Calculated results with some random noise added

Calculations on a Mg atom occupying an In lattice site next to an In vacancy in bixbyite indium(III) oxide with approximate HSE (remark: the host may rearrange around Mg_In–v_In(+1); the host may rearrange around v_In(+1)) yield an E_bind (positive means attraction) for Mg_{In}^{0} + V_{In}^{+} -> (Mg_{In}–V_{In})^{+} of 1.21 eV.
Calculations on a Ge atom occupying an Al lattice site next to an O self-interstitial in alpha-aluminum oxide (space group R-3c, no. 167) with approximate HSE yield an E_bind (positive means attraction) for Ge_{Al}^{+} + O_{i}^{+} -> (Ge_{Al}–O_{i})^{2+} of -0.27 eV.